Estimated by a model fitted to DFT

{"compound": "monoclinic HfO₂", "system": "O_Hf-Mg_Hf", "method": "ML-hybrid DFT (HSE06)", "remark": "shallow levels aren't counted", "E(-5/-6) - E_VBM [eV]": 4.89}
{"compound": "GaN", "system": "Se_N-Lu_Ga", "method": "ML-hybrid DFT (HSE06)", "association energy (positive = bound) for neutral defects [eV]": -0.19}